Approximate values from a learned model for materials that may not exist (not first-principles results)

According to ML-r²SCAN, monoclinic ZrTi₄Nb (C2/m, #12) (remark: probably metallic, and in good metals electrons carry most of the heat) has a minimum lattice thermal conductivity of 0.80 W/(m K). At the ML-r²SCAN level, monoclinic beryllium fluoride (BeF₂) (P2₁/c, #14) shows a minimum lattice thermal conductivity of 1.1 W/(m K). At the ML-r²SCAN level, orthorhombic Sr₄LiCuO₆ (Cmcm, #63) shows a minimum lattice thermal conductivity of 1.2 W/(m K). At the ML-r2SCAN+rVV10 level, tetragonal Na₂CoGe₂Se₆ (I4/mcm, #140) shows a minimum lattice thermal conductivity of 0.41 W/(m K). At the ML-r²SCAN level, monoclinic SrCu₂Br₆ (C2/m, #12) shows a minimum lattice thermal conductivity of 0.30 W/(m K). At the ML-r2SCAN+rVV10 level, CaLaTlSnTe4 (P21/c) shows a minimum lattice thermal conductivity of 0.36 W/(m K). At the ML-r²SCAN level, monoclinic Zr₆Sc₆NiIr₉ (Cm, #8) (remark: probably metallic, and in good metals electrons carry most of the heat) shows a minimum lattice thermal conductivity of 0.74 W/(m K). According to ML-r²SCAN, orthorhombic SrAuGa₂Ge (Imm2, #44) (remark: probably metallic, and in good metals electrons carry most of the heat) has a minimum lattice thermal conductivity of 0.52 W/(m K). At the ML-r²SCAN level, tetragonal Sc₅Pd₄Au (P4/mmm, #123) (remark: probably metallic, and in good metals electrons carry most of the heat) shows a minimum lattice thermal conductivity of 0.74 W/(m K). At the ML-r²SCAN level, rhombohedral ScMgAu₄Cu₂ (R3̄m, #166) (remark: probably metallic, and in good metals electrons carry most of the heat) shows a minimum lattice thermal conductivity of 0.57 W/(m K). According to ML-r²SCAN, hexagonal HfAlSi (P6₃/mmc, #194) (remark: probably metallic, and in good metals electrons carry most of the heat) has a minimum lattice thermal conductivity of 1.0 W/(m K). At the ML-r²SCAN level, tetragonal Mg₄Al₃Au (P4/mmm, #123) (remark: probably metallic, and in good metals electrons carry most of the heat) shows a minimum lattice thermal conductivity of 0.76 W/(m K).